Machine-learning estimates, not calculations

estimated r²SCAN+rVV10 gives BaMg₂Sb₂(10-11) on top of RuGa₂(111) a work of separation (WoS) of 1.33 J m⁻².

estimated r²SCAN+rVV10 gives Fm-3m Co2FeAl(111) on I4/mmm In(110) a work of separation (WoS) of 2.6 J m⁻².

estimated r²SCAN+rVV10 predicts that R-3m Bi(0001) on Fm-3m YSe(100) has a work of separation (WoS) of 0.72 J m⁻².

estimated r²SCAN+rVV10 predicts that Nb₂B₃(010) on top of Ta₂O₅(100) (remark: this method failed a lab check: work of separation) has a work of separation (WoS) of 2.36 J m⁻².

estimated r²SCAN+rVV10 predicts that Pd₅B₂(100) on top of Ta₂Ni(110) has a work of separation (WoS) of 4.52 J m⁻².

estimated r²SCAN+rVV10 gives Pm-3m ScAl3(100) on P-3m1 La2O2S(01-11) (remark: this method failed a lab check: work of separation) a work of separation (WoS) of 1.22 J m⁻².

estimated r²SCAN+rVV10 predicts that LiTl(110) on top of CoCr₂O₄(110) (remark: this method failed a lab check: work of separation) has a work of separation (WoS) of 2.06 J m⁻².

estimated r²SCAN+rVV10 predicts that Pt(110) on top of CaIn₂P₂(0001) (remark: this method failed a lab check: work of separation) has a work of separation (WoS) of 3.23 J m⁻².

estimated r²SCAN+rVV10 predicts that Zr₂InN(0001) on top of CuInSe₂(101) (remark: this method failed a lab check: work of separation) has a work of separation (WoS) of 3.03 J m⁻².

estimated r²SCAN+rVV10 predicts that TbTe(100) on top of PrH₂(110) has a work of separation (WoS) of 1.04 J m⁻².

estimated r²SCAN+rVV10 predicts that Pt(100) on top of Co₂AlSi₂(11-20) has a work of separation (WoS) of 4.64 J m⁻².

estimated r²SCAN+rVV10 predicts that ScGe₂(010) on top of GaAs(110) (remark: this method failed a lab check: work of separation) has a work of separation (WoS) of 1.46 J m⁻².

estimated r²SCAN+rVV10 gives the Be(0001)–B-terminated aluminium diboride-type TiB₂(0001) interface (remark: this method has passed no lab check, and failed one on pairs that react) an interfacial cleavage energy of 3.98 J m⁻².

estimated r²SCAN+rVV10 gives P4/nmm PrOI(001) on Pm-3m SrTiO3(100) a work of separation (WoS) of 0.33 J m⁻².

estimated r²SCAN+rVV10 gives YGe₃(001) on top of TiB₂(0001) a work of separation (WoS) of 3.81 J m⁻².

estimated r²SCAN+rVV10 gives LaRh(010) on top of TiIr₃(110) a work of separation (WoS) of 3.59 J m⁻².

estimated r²SCAN+rVV10 gives Im-3m Cr(111) on R3c BaB2O4(11-20) (remark: this method failed a lab check: work of separation) a work of separation (WoS) of 1.06 J m⁻².

estimated r²SCAN+rVV10 gives ScSi(111) on top of Er(10-10) a work of separation (WoS) of 2.38 J m⁻².

estimated r²SCAN+rVV10 gives Ti₂C(111) on top of Ti₃AlC₂(0001) a work of separation (WoS) of 5.25 J m⁻².

estimated r²SCAN+rVV10 gives Ti₃SiC₂(0001) on top of Co₂FeAl(100) a work of separation (WoS) of 5.34 J m⁻².

estimated r²SCAN+rVV10 gives Sr₂B₂O₅(001) on top of AlN(11-20) a work of separation (WoS) of 1.41 J m⁻².

estimated r²SCAN+rVV10 gives Au(111) on top of GdAlO₃(100) (remark: this method failed a lab check: work of separation) a work of separation (WoS) of 1.05 J m⁻².

estimated r²SCAN+rVV10 gives Al(100) on top of BaNbO₃(110) a work of separation (WoS) of 1.43 J m⁻².

estimated r²SCAN+rVV10 gives PbSe(110) on top of KSmS₂(10-14) a work of separation (WoS) of 0.46 J m⁻².

estimated r²SCAN+rVV10 gives the Cu(001)–Sr-terminated orthorhombic perovskite-type SrSnO₃(010) interface (remark: this method failed a lab check: a work of adhesion's change between two substrates) an interfacial cleavage energy of 1.08 J m⁻².

estimated r²SCAN+rVV10 predicts that SiGe(110) on top of CuGaSe₂(110) has a work of separation (WoS) of 1.84 J m⁻².

estimated r²SCAN+rVV10 gives LaSeF(10-12) on top of Ge(110) a work of separation (WoS) of 1.09 J m⁻².

estimated r²SCAN+rVV10 gives Hf₅Al₃N(10-10) on top of Ru₅Si₃(110) a work of separation (WoS) of 4.16 J m⁻².

estimated r²SCAN+rVV10 gives BaMoO₃(100) on top of LaCuOSe(102) (remark: this method failed a lab check: work of separation) a work of separation (WoS) of 1.53 J m⁻².

estimated r²SCAN+rVV10 gives NbSe₃(10-1) on top of Ir(111) a work of separation (WoS) of 1.35 J m⁻².

estimated r²SCAN+rVV10 predicts that Ba₂NF(01-12) on top of ThO₂(111) has a work of separation (WoS) of 0.34 J m⁻².

estimated r²SCAN+rVV10 predicts that Fd-3m LaRu2(100) on Pm-3m TmMg(110) has a work of separation (WoS) of 3.1 J m⁻².